Predictions of a model fitted to DFT for known or invented materials.

When Co2NiSb6 [P-31m] is calculated with ML-r²SCAN, the ΔHf is -0.07 eV/atom.
We ran ML-r2SCAN with HSE06's shift on Ge3Te78Se19 glass (remark: a learned potential made the glass; this method failed a lab check) and found that its predicted Tauc-plot optical bandgap is 0.57 eV.
We ran ML-r²SCAN on amorphous In61Ca21Ge9Ga9 oxide (remark: a learned potential made the glass) and found that its static dielectric constant ε0 is 14.3.
When a neutral Bi vacancy in GdBi2O4Cl [P-4m2] (Bi-rich) is calculated with ML-r²SCAN, the formation enthalpy is 6.01 eV.
When ReLi2Cl6 (2L) is calculated with ML-r2SCAN+rVV10 (remark: this method failed a lab check), the energy per unit area required to separate the layers is 0.217 J/m².
When tetragonal MgOPYb [#129] is calculated with ML-HSE06, the predicted band-gap energy is 0.93 eV.
When amorphous Sc0.8Ga0.2O1.5 on InGaAs2 is calculated with ML-r2SCAN with hybrid band edges (remark: a learned potential made the glass; this method failed a lab check), the conduction-band offset (insulator minus the semiconductor) is 2.62 eV.
When cubic Ti2PtNi intermetallic [#225] is calculated with ML-r²SCAN, the predicted band-gap energy is 0.00 eV.
We ran ML-r²SCAN on 88.3SiO2-6.1Al2O3-5.6La2O3 glass (mol%) (remark: a learned potential made the glass) and found that its predicted Eg (with band tails) is 4.50 eV.
When monoclinic Bi2FO4Sc [#12] is calculated with ML-r2SCAN+rVV10, the G-modulus is 42.6 GPa.
We ran ML-r²SCAN on orthorhombic BiIn2IrO8 (bismuth indium iridium oxide) [#65] and found that its low-frequency dielectric constant is 19.0.
We ran ML-r²SCAN on rhombohedral GeO3Ra [#160] and found that its average lattice thermal conductivity κL at room temperature without isotope scattering (Boltzmann transport equation, r2SCAN) is 5.4 W/(m·K).
We ran ML-r2SCAN+rVV10 on Hf0.77Al0.16Zr0.07O1.78N0.094 glass (remark: a learned potential made the glass) and found that its formation energy E_f is -3.54 eV/atom.
We ran an ML model of a learned potential on Sb35As15Te33Se17 glass and found that its dens. is 5.65 g/cm³.
We ran ML-r²SCAN on the (120) surface plane of tetragonal Sc21Te8 (scandium telluride) [#87] and found that its surface formation energy is 0.98 J/m².
When a Ga antisite on the Te site in tetragonal CuGaTe2 (copper gallium ditelluride) [#122] is calculated with ML-r2SCAN with HSE06 band edges (remark: further charges may be stable), the (0/-) defect level above the top of the valence band is 0.52 eV.